GeB2O5 in P-1 was studied in ML-r2SCAN meta-GGA, where its bulk modulus equals 78 GPa.
Within ML-r2SCAN+rVV10, Li16V3S11 in R-3m is found to have a bulk modulus of 54 GPa.